Machine-learning estimates, not calculations

{"compound": "Ir(001) deposited on TiAl-terminated Ti₃AlN(111)", "method": "ML-r2SCAN+rVV10", "remark": "this method has passed no lab check, and failed one on pairs that react", "interface separation energy [J m⁻²]": 6.5}
{"compound": "LaRh(111) (Cmcm)/WC(10-10) (P-6m2)", "method": "ML-r2SCAN+rVV10", "work of separation per unit area [J m⁻²]": 3.2}
{"compound": "CeO₂(110) (Fm-3m)/RbCaF₃(110) (Pm-3m)", "method": "ML-r2SCAN+rVV10", "work of separation per unit area [J m⁻²]": 0.9}
{"compound": "Ir₂Si(001) (Pnma)/CaHI(001) (P4/nmm)", "method": "ML-r2SCAN+rVV10", "remark": "this method failed a lab check: work of separation", "work of separation per unit area [J m⁻²]": 0.5}
{"compound": "CoAl(110) on LaScO3(001) (orthorhombic perovskite structure)", "method": "ML-r2SCAN+rVV10", "remark": "this method failed a lab check: a work of adhesion's change between two substrates", "interface separation energy [J m⁻²]": 1.6}
{"compound": "Co₂Si(100) (Pnma)/MoTe₂(001) (P2₁/m)", "method": "ML-r2SCAN+rVV10", "work of separation per unit area [J m⁻²]": 1.7}
{"compound": "PdCoO₂(01-12) (R-3m)/Ta(100) (Im-3m)", "method": "ML-r2SCAN+rVV10", "work of separation per unit area [J m⁻²]": 3.9}
{"compound": "Pm-3m ScPt3(100) on Fm-3m Li2O(111)", "method": "ML-r2SCAN+rVV10", "remark": "this method failed a lab check: work of separation", "work of separation per unit area [J m⁻²]": 1}